All values below are estimates from a machine-learned model of what the named method would give, not calculations or measurements. Some random noise has been added.

For an interstitial vanadium atom at the VCoSi/Si (111) interface (remark: an idealized interface), the best-site segregation energy expected from ML-r2SCAN meta-GGA is -2.0 eV.
For the Pt (001)/tetragonal zirconia-type HfO₂ (101) boundary decorated with titanium at an areal density of 2.2 nm^-2 (remark: this method failed a lab check: a work of adhesion's change between two substrates), the ML-r2SCAN+rVV10 impurity-modified work of separation is 2.2 J/m2.
For reference, the ML-r2SCAN meta-GGA best-site segregation energy (interface minus semiconductor interior) for an interstitial titanium atom at the plane of contact between Pt₃In and Si (110) (remark: an idealized interface) is -2.1 eV.
Note on a C-for-Ga substitution next to a Br-for-O substitution in beta-Ga₂O₃ (C2/m): pairing energy (positive = bound) for neutral defects with ML-HSE06 hybrid DFT is 0.1 eV.
The predicted association energy (neutral pair from neutral constituents, > 0 is attractive) for the H interstitial complexed with a substitutional C impurity at the Zn site (H_{i}–C_{Zn}) in zinc telluride, using ML-HSE06 hybrid DFT, is 2.6 eV.
Entry for substitutional selenium at the interface of Al₀.₆Si₀.₄O₁.₇ on Si (100) (remark: an idealized interface; a learned potential made the glass): ML-r2SCAN meta-GGA segregation energy (minimum dopant energy over interface sites minus its energy within the semiconductor) = -1.2 eV.
Next is the In (101)/RuO₂ (110) boundary decorated with 4.1e14 atoms/cm² of carbon (remark: this method has passed no lab check, and failed one on pairs that react), where ML-r2SCAN+rVV10 puts the relaxed work of adhesion at 1.06 J/m2.
ML-r2SCAN+rVV10 predicts the relaxed adhesion energy (work per area to split the interface, minimized over which surface keeps the impurity) for the In (101)-on-Al-terminated AlB₂ (0001) interface carrying fluorine at 1/4 monolayer coverage (remark: this method has passed no lab check, and failed one on pairs that react) to be about 0.7 J/m2.
ML-r2SCAN+rVV10 puts the relaxed film-substrate work of separation for the Cu₃Au (111)/Ni₂Si (101) junction incorporating boron at 12.7 atoms per nm² (remark: this method has passed no lab check, and failed one on pairs that react) at 2.5 J/m2.
With the ML-HSE06 hybrid DFT functional, the binding energy for neutral defects (> 0 is attractive) for the N–Nb complex (N_i–Nb_Si) in Si-I works out to 2.6 eV.
In the ML-r2SCAN meta-GGA description of GdSi₂ (ThSi2 type) on Si (110) with an interstitial chlorine atom at the interface (remark: an idealized interface), the segregation energy (energy change on moving the dopant from inside the semiconductor to its most stable interface site) is about -6.9 eV.
The ML-r2SCAN meta-GGA functional places the segregation energy (energy change on moving the dopant from inside the semiconductor to its most stable interface site) for magnesium substituting for Si at the junction of Ta₃Au and Si (110) (remark: an idealized interface) at -2.9 eV.
Within ML-HSE06 hybrid DFT, the binding energy (positive if they attract) (between neutral defects) for In on Si's site next to interstitial Nb in zinc-blende SiGe (F-43m, an ordered alloy) comes to about 1.47 eV.
Property: separation energy per unit area (after relaxation, impurity kept on the side that minimizes the energy); system: the interface between Ru (0001) and V-terminated VB₂ (0001) containing a sheet density of 9.3e14 nitrogen atoms per cm² (remark: this method has passed no lab check, and failed one on pairs that react); ML-r2SCAN+rVV10 value: 3.5 J/m2.
The short answer is that the ML-HSE06 hybrid DFT binding energy of the complex (neutral defects, isolated defects minus complex) for Bi on As's site next to interstitial Zr in zinc-blende GaAs (F-43m) is about 0.3 eV.
Estimated relaxed separation energy per unit area for Au (111) deposited over 2.0 atoms/nm² of fluorine on YOF (0001) (remark: this method failed a lab check: a work of adhesion's change between two substrates) (ML-r2SCAN+rVV10): 0.69 J/m2.
The ML-HSE06 hybrid DFT value of the binding energy (neutral pair from neutral constituents, > 0 is attractive) for O on Si's site next to interstitial Nb in diamond cubic Si (Fd-3m) is 2.1 eV.
